ML estimates for real and hypothetical materials (not first-principles results):

| Compound | Symmetry | Theory | Remark | Result |
|---|---|---|---|---|
| F$\bar{4}$3m SiC(110)/Pm$\bar{3}$m BaSnO$_{3}$(100) stack, coincidence cell 2 | - | ML-r2SCAN+rVV10 | this method failed a lab check | work of interfacial separation 2.74 J m-2 |
| MgRh3In3 | P-3m1 | ML-r2SCAN | - | estimated VBM–CBM gap 0.00 eV |
| In$_{x}$Ga$_{1-x}$As (x = 0.5)/In$_{0.4375}$Al$_{0.0625}$Ga$_{0.5}$As heterostructure, strained to CdS$_{0.5625}$Te$_{0.4375}$ (110) | - | ML-HSE06 + SOC | this method failed a lab check | VBM of the first layer relative to the second layer 0.01 eV |
| Pm$\bar{3}$m AuZn(110)/Ibam SiS$_{2}$(010) Schottky contact | - | ML-r2SCAN+rVV10 with HSE06 band edges | this method failed a lab check | n-SBH 1.23 eV |